ML-r²SCAN predicts that the (3 1 0) face of Al4Fe in I4/m has a work function of 4.3 eV.

ML-r²SCAN gives the (1 1 0) face of NiRhTa2 in P4mm a work function of 4.6 eV.

ML-PBEsol+U predicts that La3O6Yb in C2/c has a static dielectric constant of 19.

ML-r2SCAN+rVV10 gives amorphous Nb92H8 at 2.249 g/cm³ (remark: a learned potential made the glass) a Young's modulus of 115 GPa.

ML-HSE gives HoO4Rb5 in Pmmn (remark: 4f levels left out) an estimated band gap of 3.0 eV.

ML-r²SCAN gives a film of Zr3Cu4Si2 on 3C-SiC(100) an interface energy of 1.8 J/m².

ML-r²SCAN predicts that BBaDy2F8Po2Rb in I4/mmm (remark: 4f levels left out) has an estimated band gap of 1.9 eV.

ML-r²SCAN gives crystalline Mo3TiN4 on amorphous Al2O3 with 4.5 O/nm² between them (remark: a learned potential made the glass) a unrelaxed work of separation of 3.2 J/m².

ML-r²SCAN gives Gd4ScGaAl2O12 in R-3 (remark: without LO-TO splitting) a highest zone-center phonon of 724 cm⁻¹.

ML-r2SCAN+rVV10 with HSE06 band edges gives tetragonal zinc germanium arsenide (100)/monoclinic V2Se9(110) a valence offset (film less substrate) of 0.5 eV.

ML-r2SCAN+rVV10 predicts that a cubic CoGa(110)/monoclinic boron carbide (010) junction (remark: this method failed a lab check) has a work of separation of 3.2 J/m².

an ML model of a dielectric-dependent hybrid + spin-orbit coupling predicts that the β-AlxIn1−xGaO3 (x = 0.5)/β-Al1.25In0.5Ga0.25O3 heterojunction, strained to β-Al1.25Ga0.75O3 (−201) (remark: this method failed a lab check) has an electron barrier from the first layer into the second of 0.6 eV.

ML-r2SCAN+rVV10 with HSE06 band edges gives Li vacancy in Li2YBiTe in P-3m1 (in the growth that favours it most) (remark: further charges may be stable) a formation energy with Fermi level in mid gap of 0.1 eV.

ML-r²SCAN gives amorphous Fe57Sr27Pb16 (remark: a learned potential made the glass) a formation energy of 0.1 eV/atom.

ML-HSE predicts that AgAsI6 in I422 has an electronic permittivity of 8.0.

ML-r2SCAN with hybrid band edges predicts that a-La0.8Zn0.2O1.4/gallium nitride (remark: a learned potential made the glass; this method failed a lab check) has an electron barrier of 1.4 eV.

ML-HSE06 + spin-orbit coupling predicts that the AlAs1−xSbx (x = 0.125)/Ge1−xSnx (x = 0.125) heterojunction, strained to GaAs (110) (remark: this method failed a lab check) has an electron barrier from the first layer into the second of -0.1 eV.

ML-r2SCAN+rVV10 gives Ba2Sr2P2S in I4/mmm a formation energy of -1.5 eV per atom.

ML-r2SCAN+rVV10 gives BrCaCl2Rb in P4mm an electron effective mass of 0.4 electron masses.

ML-r2SCAN+U gives the (0 0 1) face of CMnO5 in P1 an ionization energy of 7.4 eV.

ML-r²SCAN gives Ca2Zn3 in Cmcm a shear modulus of 17 GPa.

ML-TASK predicts that AgCd2F6K in Pmc2_1 has an estimated band gap of 3.5 eV.

ML-r²SCAN predicts that the (11-20) face of Ca3MgO6W in R-3c has an ionization energy of 2.3 eV.

ML-r2SCAN with HSE06 band edges predicts that a film of Zr3In on diamond(110) (remark: this method failed a lab check) has an electron barrier of 4.4 eV.

ML-r²SCAN gives BAsSe4 in I-4 a bulk modulus of 29 GPa.

ML-r2SCAN+rVV10 gives F-43m BP(110) on R3m ZrCl2(0001) (remark: this method failed a lab check) a work of separation of 0.2 J/m².

ML-r²SCAN predicts that C13H13NO4 in P-1 has an electronic permittivity of 3.0.

ML-r2SCAN on a learned potential's paths predicts that interstitial sodium (Na_i) diffusion in CaNaO9P3 in P-6c2 (ion charge: 1, path: the easiest) has a migration barrier of 0.8 eV.

ML-r²SCAN predicts that the (1 1 0) face of Ca2GeN2 in I4/mmm has a work function of 3.2 eV.

ML-HSE gives a lithium interstitial in zinc oxalate in Pmna (remark: further charges may be stable) a transition level above valence band (+1/0) of 3.8 eV.

ML-r2SCAN+rVV10 with HSE06 band edges predicts that Ga(010) on Hf-ended SrHfO3(101) (orthorhombic perovskite structure) has an electron barrier of 2.4 eV.

ML-r²SCAN predicts that CuO3Pb2 in Immm (remark: without LO-TO splitting) has a highest zone-center phonon of 534 cm⁻¹.